Machine-learning estimates, not calculations

formula & symmetry & case & theory & remark & result \\
\hline
α-Al2O3 & - & Ga replacing an O atom next to a C_i interstitial & ML-estimated HSE06 & shallow levels aren't counted & ε(+3/+2) above the valence band maximum 2.67 eV \\
4H-SiC & - & Mn_i defect and Sc on the Si sublattice on neighbouring sites & ML-estimated HSE06 & shallow levels aren't counted & transition level for +2/+1 relative to the VBM 0.58 eV \\
AlN & P63mc & interstitial Ta atoms with charge +3, wurtzite & surrogate r2SCAN & - & diffusion barrier 1.92 eV \\
monoclinic HfO2 & - & first-neighbour pair formed by interstitial Co and an extra N atom between lattice sites & ML-estimated HSE06 & - & binding energy for Co_i(+2) + N_i(+2) → Co_i–N_i(+4) -0.58 eV \\